At the ML-r2SCAN+rVV10 with HSE06 band edges level, a N-for-S substitution (N_S) in cubic Ag3NbS4 (space group P-43m) (remark: further charges may be stable) shows a transition level ε(0/+) measured from the VBM of 0.16 eV. At the ML-r2SCAN+rVV10 with HSE06 band edges level, a P-site vacancy (V_P) in triclinic Mg4In6Sn2Ge2AsP13 (space group P-1) (remark: further charges may be stable) shows a transition level ε(0/+) measured from the VBM of 0.79 eV.